monoclinic potassium thorium vanadium oxide KTh2V3O12 (No. 15), substitutional Mo on the vanadium site, growth conditions giving the lowest defect formation energy | ML-r2SCAN with HSE06 band edges (remark: further charges may be stable) | formation energy (charge 0, Fermi level at VBM) 0.42 eV
tetragonal intermetallic CaPdZn6 (No. 123) | ML-r²SCAN | dielectric loss factor ε″ at 633 nm wavelength 11.9